These calculated values have been blurred a little, so none is exact.

Evaluating the E_seg relative to the bulk for Sb_Si at the a-Ni0.50Si0.50/Si contact (plane 1, site 1, 4 Si neighbours, sample 3) with approximate r²SCAN (VASP, relaxed) gives about -0.95 eV.
Density functional theory with approximate r²SCAN (VASP, relaxed) puts the E_seg relative to the bulk for B for Ge in the film (site 1, with 5 Ti and 1 Ge as neighbours) at a contact of amorphous Ti0.50(Si,Ge)0.50 on Si0.5Ge0.5, sample 13 at 0.1 eV.
Note that the approximate r²SCAN (Ansatz, unrelaxed) E_seg relative to the bulk for a substitutional boron impurity at the amorphous-Ti0.50Si0.50-on-Si contact (sample 14, atomic plane 2, Si site 4, first shell of 3 Ti and 3 Si) is -0.66 eV.
The predicted E_seg relative to the bulk for substitutional P on Si site 7 of plane 4, with 4 Si nearest neighbors, in wide sample 5 of an amorphous Ti0.50Si0.50 contact to Si, using approximate r²SCAN (VASP, relaxed), is -0.5 eV.
This section concerns Sn for Ge in plane 2 (site 5, with 3 Ge and 1 Si as neighbours) at a contact of amorphous Ti0.50(Si,Ge)0.50 on Si0.5Ge0.5, wide sample 9, whose E_seg relative to the bulk in approximate r²SCAN (VASP, relaxed) is about -0.59 eV.
Approximate HSE06 + SOC predicts the E_seg relative to the bulk for the Sb-on-Ge defect in atomic layer 2 (site 4, next to 3 Ge and 1 Si atoms) of the Si0.5Ge0.5/amorphous Ti0.33(Si,Ge)0.67 junction, sample 1 to be -0.77 eV.
